# A fitted model's guesses for possibly hypothetical materials (not simulated directly)

With ML-r2SCAN meta-GGA, we obtain for La3Ga [Immm] an ε_1 at 633 nm of -10.0.

Calculations on Ge1 Ni3 Te1 [Pmc21, no. 26] with ML-r2SCAN meta-GGA yield an ε_1 at 633 nm of -5.2.

With ML-r2SCAN meta-GGA, we obtain for Nb18 O38 Sr1 Ti4 [C2/m, no. 12] an ε_1 at 633 nm of 6.8.

With ML-r2SCAN meta-GGA, we obtain for Hf1 Ti11 [Cmmm, no. 65] an ε_1 at 633 nm of -0.6.

Calculations on Hf4 Pt5 Sc1 [P4/mmm, no. 123] with ML-r2SCAN meta-GGA yield an ε_1 at 633 nm of -7.4.

With ML-r2SCAN meta-GGA, we obtain for Pt8 V2 W1 [C2/m, no. 12] an ε_1 at 633 nm of -0.1.

With ML-r2SCAN meta-GGA, we obtain for Co8 Ni12 Pu9 Yb6 [P2, no. 3] an ε_1 at 633 nm of -1.6.

Calculations on AlGaCu3Au3 [I4/mcm] with ML-r2SCAN meta-GGA yield an ε_1 at 633 nm of -12.5.

With ML-r2SCAN meta-GGA, we obtain for FeCo4CuAl2 [P4/mmm] an ε_1 at 633 nm of -1.1.

Calculations on Ga2 N2 O3 Ti7 [C2/m, no. 12] with ML-r2SCAN meta-GGA yield an ε_1 at 633 nm of -2.0.

With ML-r2SCAN+rVV10, we obtain for La6 P1 Te5 [C2/m, no. 12] an ε_1 at 633 nm of 2.6.

Calculations on Ge1 Nb3 Zn4 [R-3m, no. 166] with ML-r2SCAN meta-GGA yield an ε_1 at 633 nm of 3.8.

Calculations on As1 C1 Fe2 Ti1 [P4/mmm, no. 123] with ML-r2SCAN meta-GGA yield an ε_1 at 633 nm of 2.3.

With ML-r2SCAN meta-GGA, we obtain for As2 Pt1 Y2 [P63mc, no. 186] an ε_1 at 633 nm of 8.0.

With ML-r2SCAN meta-GGA, we obtain for Ga3 Hf2 Lu2 [Cmcm, no. 63] an ε_1 at 633 nm of -1.3.

With ML-r2SCAN meta-GGA, we obtain for BaRh2GeSb [P21/m] an ε_1 at 633 nm of -3.1.

With ML-r2SCAN meta-GGA, we obtain for Ag2 Sc1 Ta2 Y1 [P4mm, no. 99] an ε_1 at 633 nm of -0.8.

Calculations on Gd2 In6 O12 Tm1 [P-4m2, no. 115] with ML-r2SCAN meta-GGA yield an ε_1 at 633 nm of 2.3.

Calculations on Au5 Zn1 Zr1 [R3m, no. 160] with ML-r2SCAN meta-GGA yield an ε_1 at 633 nm of -1.2.

Calculations on Al1 Ni1 W2 [P21/m, no. 11] with ML-r2SCAN meta-GGA yield an ε_1 at 633 nm of 6.2.

Calculations on Hf3Mg3Ta6Nb8Zn11 [Cm] with ML-r2SCAN meta-GGA yield an ε_1 at 633 nm of -0.9.

With ML-r2SCAN+rVV10, we obtain for As7 Cu3 La4 Y2 [I-4m2, no. 119] an ε_1 at 633 nm of 11.1.

With ML-r2SCAN+rVV10, we obtain for SrRuSnP [P4/nmm] an ε_1 at 633 nm of -2.1.

Calculations on Ti3NiIr2In3 [P-62m] with ML-r2SCAN meta-GGA yield an ε_1 at 633 nm of 4.8.

Calculations on Au1 Cr2 Pt9 [P4/mmm, no. 123] with ML-r2SCAN meta-GGA yield an ε_1 at 633 nm of -14.1.

With ML-r2SCAN meta-GGA, we obtain for Bi6 Ga3 Si1 U4 [Pmmn, no. 59] an ε_1 at 633 nm of 1.6.

With ML-r2SCAN meta-GGA, we obtain for ordered Sr0.125Ca0.875 [Fm-3m, no. 225] an ε_1 at 633 nm of -9.5.

With ML-r2SCAN meta-GGA, we obtain for MnCoGa [P63/mmc] an ε_1 at 633 nm of -1.5.

Calculations on HoGe2Cu9 [P63/mmc] with ML-r2SCAN meta-GGA yield an ε_1 at 633 nm of -9.8.

Calculations on Al1 C2 Ir1 Ta4 [P-6m2, no. 187] with ML-r2SCAN meta-GGA yield an ε_1 at 633 nm of 1.2.

With ML-r2SCAN meta-GGA, we obtain for In15 Pt35 Tl3 [P63/mcm, no. 193] an ε_1 at 633 nm of -6.1.

Calculations on Pr1 Pt2 Sr1 [P4/mmm, no. 123] with ML-r2SCAN meta-GGA yield an ε_1 at 633 nm of 3.2.